interface of Si1−xGex (x = 0.34375) with GaAs on a (001) Si substrate
functional: ML-HSE06+SOC
remark: this method failed a lab check
electron barrier from the first layer into the second: 0.27 eV

interface of MgxZn1−xO (x = 0.25) with InxAl1−xN (x = 0.25) on a (0001) AlN substrate
functional: ML-HSE06+SOC
remark: this method failed a lab check
electron barrier from the first layer into the second: 0.04 eV